Surrogate-model predictions

{"formula": "Fm-3m Co2FeGa(100) on Fm-3m Ag(100)", "xc": "ML-estimated r²SCAN+rVV10", "work of separation [J/m²]": 3.4}